Throughout this document, values are a machine-learned model's estimates of what the named functional would produce, not calculations or measurements. Some random noise has been added.

ML-predicted r2SCAN+rVV10 work of separation (relaxed, with the impurity staying on whichever surface gives the lower energy) for an overlayer of Sr(001) on Ti-ended TiB2(0001) (aluminium diboride structure) with an amount of N equivalent to 1.83 ML at the buried interface (remark: this method has passed no lab check, and failed one on pairs that react): about 2.5 J/m².
The ML-predicted r2SCAN+rVV10 functional places the work of separation (relaxed separated slabs minus the joined interface, per unit area, with the impurity on its preferred side) for a layer of Al(111) on a substrate of TaN(11-20) (ε-TaN structure) with H at 0.22 monolayer coverage sandwiched between them (remark: this method has passed no lab check, and failed one on pairs that react) at about 1.5 J/m².
Based on ML-predicted r2SCAN+rVV10, the relaxed film-substrate work of separation for the Au(111)/TiSi(001) (FeB structure) interface with an amount of B equivalent to 0.43 ML (remark: this method has passed no lab check, and failed one on pairs that react) is estimated at about 1.9 J/m2.
We report the ML-predicted r2SCAN relaxed work of separation (cost per unit area of detaching the film, with the impurity on the more favourable face) for an interface holding 1.1e15 atoms/cm² of N between Cu(111) and NiGe(111) (MnP structure) (remark: not checked against measurements) as 0.72 J/m2.
In ML-predicted r2SCAN+rVV10, the relaxed film-substrate work of separation associated with an interface holding N at 3.50 monolayer coverage between K(110) and YB6(111) (calcium hexaboride structure) (remark: this method has passed no lab check, and failed one on pairs that react) is 1.65 J/m2.
Note that the ML-predicted r2SCAN work of separation after relaxation for Au(111) bonded to Si-ended La2SiO5(010) (X1 oxyorthosilicate structure) with 10.5 Cl atoms per square nanometre in between (remark: not checked against measurements) is 0.2 J/m2.
ML-predicted r2SCAN+rVV10 | the TiN(001)/Mo-ended A15-type Mo3Si(110) interface with 6.0 atoms/nm² of B (remark: this method has passed no lab check, and failed one on pairs that react) | work of separation | about 2.1 J/m²
With ML-predicted r2SCAN+rVV10, the impurity-modified work of separation for the Ru(0001)/rock salt-type MgO(110) junction incorporating 1.0e15 B atoms per square centimetre (remark: this method failed a lab check: a work of adhesion's change between two substrates) is 3.42 J/m².
Estimated relaxed film-substrate work of separation for Ni(111) on N-ended TaN(11-21) (ε-TaN structure) with O at a coverage of 1/4 ML where the two meet (remark: not checked against measurements) (ML-predicted r2SCAN): 1.3 J/m2.
ML-predicted r2SCAN puts the relaxed separation energy per unit area for a film of Ni(111) on monoclinic tungsten trioxide-type WO3(010) with C impurities at 9.9e14 cm⁻² at the interface (remark: not checked against measurements) at about 0.4 J/m².
With exchange and correlation described by ML-predicted r2SCAN+rVV10, the interfacial work of separation (both surfaces relaxed, impurity retained by the one that binds it more strongly) for an interface holding 0.75 ML of Cl between Cr(110) and ZrN(110) (rock salt structure) (remark: this method has passed no lab check, and failed one on pairs that react) is 2.23 J/m².
The ML-predicted r2SCAN+rVV10 interfacial work of separation (both surfaces relaxed, impurity retained by the one that binds it more strongly) for the interface between Li(110) and TaN-ended Ta2N(-12-11) (ε-Fe2N structure) containing a sheet density of 3.9e14 S atoms per cm² (remark: this method has passed no lab check, and failed one on pairs that react) is 1.7 J/m2.
